Formula & Symmetry & System & Functional & Remark & Result \\
\hline
titanium (0001) on dimolybdenum carbide (111) & - & - & ML-r2SCAN+rVV10 & this method failed a lab check & ideal work of separation (W$_{sep}$) 4.79 J/m² \\
Ag2SnGeS4 & Pmn21 & Ag vacancy, in the growth that favours it most & ML-r2SCAN with HSE06 band edges & further charges may be stable & midgap formation energy 0.02 eV \\